Approximate values: calculated results with some random noise added.

Checked the approximate dielectric-dependent hybrid + spin-orbit coupling conduction-band offset (YLuO₃ minus BaZr₀.₇₅Sn₀.₂₅O₃) for the BaSn₀.₂₅Zr₀.₇₅O₃–YLuO₃ heterointerface, pseudomorphic on BaZr₀.₇₅Sn₀.₂₅O₃(001) (remark: this method failed a lab check: barrier for electrons) and got about 1.37 eV.
With exchange and correlation described by approximate HSE06 + spin-orbit coupling, the conduction-band offset (In₀.₃₁₂₅Al₀.₆₈₇₅As₀.₂₅P₀.₇₅ minus In₀.₃₁₂₅Ga₀.₆₈₇₅As₀.₄₃₇₅P₀.₅₆₂₅) for the In₀.₃₁₂₅Ga₀.₆₈₇₅As₀.₄₃₇₅P₀.₅₆₂₅–In₀.₃₁₂₅Al₀.₆₈₇₅As₀.₂₅P₀.₇₅ heterointerface, pseudomorphic on GaAs(110) is -0.24 eV.
With the approximate HSE06 + spin-orbit coupling functional, the conduction-band offset (In₀.₈₁₂₅Ga₀.₁₈₇₅As₀.₃₁₂₅Sb₀.₆₈₇₅ minus In₀.₀₆₂₅Ga₀.₉₃₇₅As₀.₄₃₇₅Sb₀.₅₆₂₅) for In0.0625Ga0.9375As0.4375Sb0.5625/In0.8125Ga0.1875As0.3125Sb0.6875 on GaSb(001) (remark: a layer has next to no gap) works out to -0.23 eV.
In the approximate HSE06 + spin-orbit coupling description of the Ga₀.₈₁₂₅In₀.₁₈₇₅Sb–InAs heterointerface, pseudomorphic on GaSb(110), the conduction-band offset (InAs minus In₀.₁₈₇₅Ga₀.₈₁₂₅Sb) is about -0.75 eV.
For the AlP–In₀.₀₆₂₅Al₀.₃₇₅Ga₀.₅₆₂₅As₀.₁₈₇₅P₀.₈₁₂₅ heterointerface, pseudomorphic on AlP₀.₇₅Sb₀.₂₅(001), the conduction-band offset (In₀.₀₆₂₅Al₀.₃₇₅Ga₀.₅₆₂₅As₀.₁₈₇₅P₀.₈₁₂₅ minus AlP) at the approximate HSE06 + spin-orbit coupling level of theory is about 0.1 eV.
The approximate HSE06 + spin-orbit coupling conduction-band offset (Al₀.₃₁₂₅Ga₀.₆₈₇₅As minus GaAs₀.₈₇₅P₀.₁₂₅) for the GaP₀.₁₂₅As₀.₈₇₅–Ga₀.₆₈₇₅Al₀.₃₁₂₅As heterointerface, pseudomorphic on GaAs(110) is about 0.39 eV.
Going by approximate HSE06 + spin-orbit coupling, the conduction-band offset (MgS₀.₅₆₂₅Te₀.₄₃₇₅ minus ZnS₀.₀₆₂₅Te₀.₉₃₇₅) for the ZnTe₀.₉₃₇₅S₀.₀₆₂₅–MgTe₀.₄₃₇₅S₀.₅₆₂₅ heterointerface, pseudomorphic on ZnTe(001) should be -0.12 eV.
The conduction-band offset (GaAs₀.₄₃₇₅P₀.₅₆₂₅ minus In₀.₅₆₂₅Ga₀.₄₃₇₅P) that approximate HSE06 + spin-orbit coupling assigns to the Ga₀.₄₃₇₅In₀.₅₆₂₅P–GaP₀.₅₆₂₅As₀.₄₃₇₅ heterointerface, pseudomorphic on GaAs(001) is 0.24 eV.
With exchange and correlation described by approximate HSE06 + spin-orbit coupling, the conduction-band offset (Al₀.₉₃₇₅Ga₀.₀₆₂₅As minus In₀.₄₃₇₅Ga₀.₅₆₂₅P) for the Ga₀.₅₆₂₅In₀.₄₃₇₅P–Ga₀.₀₆₂₅Al₀.₉₃₇₅As heterointerface, pseudomorphic on GaAs(110) is about -0.19 eV.
